Surrogate-model predictions

Within estimated r2SCAN+rVV10, orthorhombic FeAl3Si2(001) covered by body-centered tetragonal In(101) is found to have an interfacial work of separation of 1.75 J/m2.
cubic Li2AgSb(100) covered by marcasite-type NiSb2(101) was studied in estimated r2SCAN+rVV10 (remark: this method failed a lab check: work of separation), where its interfacial work of separation equals 1 J/m2.
cubic Bi2Sn2O7(110) covered by monoclinic Cu2GeS3(010) was studied in estimated r2SCAN+rVV10, where its interfacial work of separation equals 0.77 J/m2.
Within estimated r2SCAN+rVV10, cubic Cs2GeF6(111) covered by L12 ScRh3(111) (remark: this method failed a lab check: work of separation) is found to have an interfacial work of separation of 0.45 J/m2.
Within estimated r2SCAN+rVV10, P6/mmm LaZn5(0001) on P63mc AlN(0001)A (remark: this method failed a lab check: work of separation) is found to have an interfacial work of separation of 2.54 J/m2.
monoclinic MoO2(10-1) covered by cubic Sc3InN(110) was studied in estimated r2SCAN+rVV10, where its interfacial work of separation equals 2.68 J/m2.
Within estimated r2SCAN+rVV10, Fm-3m Ag(111) on Fm-3m Rb2TeCl6(100) (remark: this method failed a lab check: work of separation) is found to have an interfacial work of separation of 0.27 J/m2.
Within estimated r2SCAN+rVV10, L10 MnPt(101) covered by tetragonal MoO2(100) is found to have an interfacial work of separation of 1.77 J/m2.
Within estimated r2SCAN+rVV10, cubic PbS(110) covered by D0a TaNi3(010) (remark: this method failed a lab check: work of separation) is found to have an interfacial work of separation of 2.45 J/m2.
Within estimated r2SCAN+rVV10, I41md TaP(103) on Im-3m Li(110) is found to have an interfacial work of separation of 2.25 J/m2.
bcc Na(100) covered by rhombohedral PdCoO2(01-12) was studied in estimated r2SCAN+rVV10, where its interfacial work of separation equals 1.39 J/m2.
cubic Fe(111) covered by fcc Pd(100) was studied in estimated r2SCAN+rVV10, where its interfacial work of separation equals 3.94 J/m2.